Estimated by a model fitted to DFT

{"formula": "cubic copper(100) on a cubic scandium oxide (100) substrate", "xc": "estimated r2SCAN+rVV10", "remark": "this method failed a lab check: work of separation", "ideal work of separation [J/m²]": 1.15}
{"formula": "hexagonal titanium(0001) on a hexagonal vanadium diboride (101̄1) substrate", "xc": "estimated r2SCAN+rVV10", "ideal work of separation [J/m²]": 5.18}
{"formula": "orthorhombic Ca₃VN₃(001) on an orthorhombic SrCaSn(001) substrate", "xc": "estimated r2SCAN+rVV10", "ideal work of separation [J/m²]": 1.13}
{"formula": "orthorhombic Ti₂Se(100) on a cubic Li₂AgSb(110) substrate", "xc": "estimated r2SCAN+rVV10", "remark": "this method failed a lab check: work of separation", "ideal work of separation [J/m²]": 1.65}
{"formula": "orthorhombic hafnium disilicide (010) on a tetragonal zirconia(101) substrate", "xc": "estimated r2SCAN+rVV10", "remark": "this method failed a lab check: work of separation", "ideal work of separation [J/m²]": 1.56}
{"formula": "cubic ScPt₃(100) on a cubic tantalum(100) substrate", "xc": "estimated r2SCAN+rVV10", "ideal work of separation [J/m²]": 5.21}
{"formula": "cubic beryllium selenide (110) on a monoclinic Ga₄GeO₈(201̄) substrate", "xc": "estimated r2SCAN+rVV10", "ideal work of separation [J/m²]": 0.71}
{"formula": "cubic platinum(111) on a cubic SrHg(100) substrate", "xc": "estimated r2SCAN+rVV10", "ideal work of separation [J/m²]": 3.17}
{"formula": "hexagonal molybdenum phosphide (101̄0) on a tetragonal Ta₂Se(001) substrate", "xc": "estimated r2SCAN+rVV10", "ideal work of separation [J/m²]": 0.59}
{"formula": "cubic Na₃OCl(100) on a tetragonal NaMgAs(001) substrate", "xc": "estimated r2SCAN+rVV10", "ideal work of separation [J/m²]": 1.04}
{"formula": "cubic LaNi₂(100) on a cubic TiRu(111) substrate", "xc": "estimated r2SCAN+rVV10", "ideal work of separation [J/m²]": 3.68}
{"formula": "hexagonal Ta₄AlC₃(0001) on a cubic sodium chloride (100) substrate", "xc": "estimated r2SCAN+rVV10", "remark": "this method failed a lab check: work of separation", "ideal work of separation [J/m²]": 0.34}
{"formula": "Pt₃Sn(111) on top of dimolybdenum boride (101) (CuAl2 structure)", "xc": "estimated r2SCAN+rVV10", "remark": "this method has passed no lab check, and failed one on pairs that react", "ideal work of separation [J/m²]": 3.94}
{"formula": "F-43m CdTe(110) on P4mm PbTiO3(100)", "xc": "estimated r2SCAN+rVV10", "ideal work of separation [J/m²]": 0.45}
{"formula": "orthorhombic barium metaniobate (010) on a cubic Cu₃VS₄(110) substrate", "xc": "estimated r2SCAN+rVV10", "ideal work of separation [J/m²]": 0.66}
{"formula": "orthorhombic neodymium(III) sulfide (101) on a trigonal CaCd₂As₂(101̄1) substrate", "xc": "estimated r2SCAN+rVV10", "ideal work of separation [J/m²]": 0.62}
{"formula": "F-43m GaP(110) on Fm-3m BaS(100)", "xc": "estimated r2SCAN+rVV10", "ideal work of separation [J/m²]": 0.42}
{"formula": "hexagonal Ti₂InN(0001) on a cubic lanthanum monosulfide (100) substrate", "xc": "estimated r2SCAN+rVV10", "ideal work of separation [J/m²]": 1.97}
{"formula": "hexagonal tantalum disulfide (0001) on a hexagonal niobium diselenide (0001) substrate", "xc": "estimated r2SCAN+rVV10", "ideal work of separation [J/m²]": 0.38}
{"formula": "tetragonal strontium peroxide (001) on a tetragonal tin monoxide (001) substrate", "xc": "estimated r2SCAN+rVV10", "ideal work of separation [J/m²]": 0.25}
{"formula": "cubic rubidium iodide (100) on a rhombohedral sodium nitrate (101̄4) substrate", "xc": "estimated r2SCAN+rVV10", "ideal work of separation [J/m²]": 0.26}
{"formula": "P4132 Nb3Al2C(110) on Pm-3m Ca3SnO(110)", "xc": "estimated r2SCAN+rVV10", "remark": "this method failed a lab check: work of separation", "ideal work of separation [J/m²]": 1.8}
{"formula": "hexagonal cobalt(0001) on a hexagonal lead iodide (0001) substrate", "xc": "estimated r2SCAN+rVV10", "remark": "this method failed a lab check: work of separation", "ideal work of separation [J/m²]": 0.55}
{"formula": "Fd-3m LaNi2(111) on P63/mmc CaIn2P2(0001)", "xc": "estimated r2SCAN+rVV10", "remark": "this method failed a lab check: work of separation", "ideal work of separation [J/m²]": 2.08}